{"compound": "Ag1 Cd3 Ga1 Se5", "space_group": "C2, #5", "method": "ML-DFT-HSE06", "electronic dielectric constant": 6.47}
{"compound": "HgC4N2H4Br2", "space_group": "Imma, #74", "method": "ML-r2SCAN+rVV10", "hole effective mass [m_0]": 1.52}
{"compound": "PtTe on InP(001)", "method": "ML-DFT-r2SCAN", "areal energy density of the interface [J m-2]": 0.49}
{"compound": "MnFe5Rh6", "space_group": "Cmmm", "method": "ML-DFT-r2SCAN", "plasma frequency ωp [eV]": 4.60}
{"compound": "tetragonal Bi2MgO6(100) with an orthorhombic Cr3C2(001) overlayer", "method": "ML-r2SCAN+rVV10 with HSE06 band edges", "remark": "this method failed a lab check", "electron injection barrier [eV]": -1.03}
{"compound": "CuPd(110) in contact with SrF2(111) (fluorite type)", "method": "ML-r2SCAN+rVV10", "remark": "this method failed a lab check", "work of separation [J m-2]": 0.56}
{"compound": "zinc tin diphosphide", "space_group": "P-4m2, #115", "system": "temperature: 300", "method": "ML-DFT-r2SCAN", "mean κ_lat at 300 K with no phonon–isotope scattering (r2SCAN phonon BTE) [W/mK]": 60}
{"compound": "Bi3 Sc4 Te1", "space_group": "I4/mmm, #139", "method": "ML-r2SCAN+rVV10", "shear modulus [GPa]": 40.3}
{"compound": "Ag1 B1 I4", "space_group": "Cmcm, #63", "system": "(021) facet, from the bulk band edges", "method": "ML-DFT-r2SCAN", "IP [eV]": 6.00}
{"compound": "zirconium nitride bromide", "space_group": "R-3m, #166", "system": "tantalum-on-zirconium substitution", "method": "ML-r2SCAN+rVV10 with HSE06 band edges", "remark": "further charges may be stable", "E(0/-) - E_VBM [eV]": 2.64}
{"compound": "hexagonal InN(11-20)/tetragonal PbF4(001) heterojunction", "method": "ML-r2SCAN+rVV10 with HSE06 band edges", "ΔEv (InN relative to PbF4) [eV]": 2.95}
{"compound": "Ni2 Si2 Sr1", "space_group": "P6_3mc, #186", "method": "ML-DFT-r2SCAN", "electron-phonon resistivity at 300 K [μΩ-cm]": 18.2}
{"compound": "amorphous Al0.91B0.09O0.673N0.551", "method": "ML-r2SCAN+rVV10", "remark": "a learned potential made the glass", "energy of formation from the elements [eV per atom]": -2.27}
{"compound": "Gd4 Na2 O7", "space_group": "C2/c, #15", "method": "ML-r2SCAN+rVV10", "shear modulus [GPa]": 44.0}
{"compound": "K1 P3", "space_group": "P1, #1", "system": "(101) facet", "method": "ML-DFT-r2SCAN", "IP [eV]": 4.00}
{"compound": "As1 Cu2 P1 S4", "space_group": "Pmn2_1, #31", "method": "ML-HSEsol", "predicted band gap [eV]": 1.57}